Rough figures, taken from calculations and perturbed at random

{"formula": "C", "sg": "Fd-3m", "case": "0 state of interstitially diffusing He, diamond-cubic", "xc": "approximate r2SCAN", "diffusion barrier (in all three dimensions) [eV]": 2.42}
{"formula": "α-quartz SiO2", "case": "Mg interstitial [+2]", "xc": "approximate HSE06", "activation energy for migration (along [0 0 1]) [eV]": 0.33}
{"formula": "orthorhombic NiSi", "case": "interstitial N", "xc": "approximate r2SCAN", "energy barrier for diffusion (excluding formation) (along [1 0 0]) [eV]": 1.16}
{"formula": "BN", "case": "-2 state of C(i), hexagonal", "xc": "approximate r2SCAN", "energy barrier for diffusion (excluding formation) (within the (0 0 1) plane) [eV]": 0.64}
{"formula": "TiO2", "sg": "I41/amd", "case": "Pt in interstitial configuration carrying total charge +2, anatase", "xc": "approximate r2SCAN", "diffusion barrier (in all three dimensions) [eV]": 1.61}
{"formula": "cuprite Cu2O", "case": "N(i) with charge +1, unpaired electrons: 2", "xc": "approximate HSE06", "activation energy for migration (in all three dimensions) [eV]": 0.72}
{"formula": "Ga2O3", "case": "Sb_i, q = +3, β-phase", "xc": "approximate r2SCAN", "hopping barrier for long-range diffusion (along [0 1 0]) [eV]": 0.87}
{"formula": "ZrSiO4", "case": "interstitially diffusing S carrying total charge -2, zircon-type", "xc": "approximate r2SCAN", "remark": "In r2SCAN a form with the displaced host atom further from the guest, or the host further rearranged, lies up to 0.7 eV below the lowest compact form", "activation energy for migration (along [0 0 1]) [eV]": 0.07}
{"formula": "ZrO2", "sg": "P21/c", "case": "Mg migration by the interstitial mechanism, monoclinic, charge +2", "xc": "approximate HSE06", "migration enthalpy (in all three dimensions) [eV]": 2.62}
{"formula": "wurtzite ZnO", "case": "Au interstitial in the +1 charge state", "xc": "approximate r2SCAN", "long-range migration barrier (in all three dimensions) [eV]": 1.06}
{"formula": "GeO2", "sg": "P42/mnm", "case": "F_O–V_O complex, q = +1, rutile", "xc": "approximate r2SCAN", "migration energy (in all three dimensions) [eV]": 3.55}
{"formula": "Al2O3", "sg": "C2/m", "case": "H migration by the interstitial mechanism, θ-phase, charge -1", "xc": "approximate r2SCAN", "migration enthalpy (along [0 1 0]) [eV]": 1.4}